LaY2As2 (P4/mbm, No. 127) / ML-PBEsol with spin–orbit coupling / intrinsic resistivity at 300 K: 90 uOhm cm
Mg11Rh2 (I-43m, No. 217) / ML-PBEsol with spin–orbit coupling / intrinsic resistivity at 300 K: 23.6 uOhm cm